Within ML-r²SCAN+rVV10, Ge₂Te₄At₃Se₂ [I4/mmm, no. 139] is found to have a reflectivity for light of wavelength 450 nm of 49.1 %. Within ML-r²SCAN+rVV10, Y₈As₃PS₃ [P6₃mc, no. 186] is found to have a reflectivity for light of wavelength 450 nm of 26.9 %. Within ML-r2SCAN meta-GGA, Ca4HfZrAu12 [I4/m] is found to have a reflectivity for light of wavelength 450 nm of 48.7 %. Within ML-r2SCAN meta-GGA, Cu₂In₉ [P2/m, no. 10] is found to have a reflectivity for light of wavelength 450 nm of 85.6 %. Within ML-r2SCAN meta-GGA, SrYCu₆ [Amm2, no. 38] is found to have a reflectivity for light of wavelength 450 nm of 50.0 %. Within ML-r2SCAN meta-GGA, Sr₄Ni₃Ga [Pmm2, no. 25] is found to have a reflectivity for light of wavelength 450 nm of 49.0 %. Within ML-r2SCAN meta-GGA, Sc₂Co₇Rh₇ [P-3, no. 147] is found to have a reflectivity for light of wavelength 450 nm of 60.0 %. Within ML-r2SCAN meta-GGA, YBi₂WO₈ [Cmmm, no. 65] is found to have a reflectivity for light of wavelength 450 nm of 20.8 %. TaAlV₂B₄ [Pmm2, no. 25] was studied in ML-r2SCAN meta-GGA, where its reflectivity for light of wavelength 450 nm equals 47.9 %. Within ML-r2SCAN meta-GGA, Hf4Ga4CoNi3Pd4 [Pm] is found to have a reflectivity for light of wavelength 450 nm of 48.5 %. Within ML-r2SCAN meta-GGA, La₅In₈GaHg₂Sb₂ [Immm, no. 71] is found to have a reflectivity for light of wavelength 450 nm of 57.9 %. Within ML-r2SCAN meta-GGA, Ru5Pt7 [C2/m] is found to have a reflectivity for light of wavelength 450 nm of 74.8 %. Within ML-r2SCAN meta-GGA, Sc₂Pt₃PdGa₄ [P-4m2, no. 115] is found to have a reflectivity for light of wavelength 450 nm of 47.0 %. Mg7Mn2Zn19Cu35 [Fm-3m] was studied in ML-r2SCAN meta-GGA, where its reflectivity for light of wavelength 450 nm equals 60.3 %. Within ML-r2SCAN meta-GGA, Zr₃Mo₁₃ [Pm-3m, no. 221] is found to have a reflectivity for light of wavelength 450 nm of 58.5 %. Y₂RhGe₆ [Cmce, no. 64] was studied in ML-r2SCAN meta-GGA, where its reflectivity for light of wavelength 450 nm equals 50.3 %. La₂Hf₃NbP₆ [C2/m, no. 12] was studied in ML-r2SCAN meta-GGA, where its reflectivity for light of wavelength 450 nm equals 38.9 %. Within ML-r2SCAN meta-GGA, La₃IrPd₂Zn₃ [P-62m, no. 189] is found to have a reflectivity for light of wavelength 450 nm of 43.9 %. Within ML-r2SCAN meta-GGA, Ir₄Ge₃ [I-43d, no. 220] is found to have a reflectivity for light of wavelength 450 nm of 48.6 %. Within ML-r2SCAN meta-GGA, Zr5P [Cmmm] is found to have a reflectivity for light of wavelength 450 nm of 53.4 %. Zr₁₂Nb₂In₁₅Co₇ [I-4, no. 82] was studied in ML-r2SCAN meta-GGA, where its reflectivity for light of wavelength 450 nm equals 53.4 %. Y₃InSn [Pm-3m, no. 221] was studied in ML-r2SCAN meta-GGA, where its reflectivity for light of wavelength 450 nm equals 44.2 %. Ba₃La₃GeAu [Cmcm, no. 63] was studied in ML-r2SCAN meta-GGA, where its reflectivity for light of wavelength 450 nm equals 48.8 %. Within ML-r2SCAN meta-GGA, Zn12In3SiPd10Pb2 [P4mm] is found to have a reflectivity for light of wavelength 450 nm of 57.9 %. Within ML-r²SCAN+rVV10, Ba₂Ga₃Bi₂ [C2/m, no. 12] is found to have a reflectivity for light of wavelength 450 nm of 49.0 %. Mg₄Sn₇BiPt₂Rh₆ [P-4m2, no. 115] was studied in ML-r2SCAN meta-GGA, where its reflectivity for light of wavelength 450 nm equals 46.2 %. Hf₂Cr₂In₂Ge₂B [P1, no. 1] was studied in ML-r2SCAN meta-GGA, where its reflectivity for light of wavelength 450 nm equals 51.5 %. NiPd₄Ag [P4/mmm, no. 123] was studied in ML-r2SCAN meta-GGA, where its reflectivity for light of wavelength 450 nm equals 60.3 %. PtInO₂ [R-3m, no. 166] was studied in ML-r2SCAN meta-GGA, where its reflectivity for light of wavelength 450 nm equals 25.6 %. Al₃Rh₃Ir₂ [Immm, no. 71] was studied in ML-r2SCAN meta-GGA, where its reflectivity for light of wavelength 450 nm equals 52.1 %. YMg₂Sc₂Zn₄Ag₈ [Cmcm, no. 63] was studied in ML-r2SCAN meta-GGA, where its reflectivity for light of wavelength 450 nm equals 52.6 %. La₂Au₃Zn [Fmmm, no. 69] was studied in ML-r2SCAN meta-GGA, where its reflectivity for light of wavelength 450 nm equals 43.3 %.